Estimated by a model fitted to DFT

When the complex formed by an aluminum substitutional on hafnium and a vanadium interstitial defect in o-hafnium dioxide (space group Pca21, orthorhombic) is calculated with ML-predicted HSE (remark: shallow levels aren't counted), the ε(-1/-2) − E_v is 5.21 eV.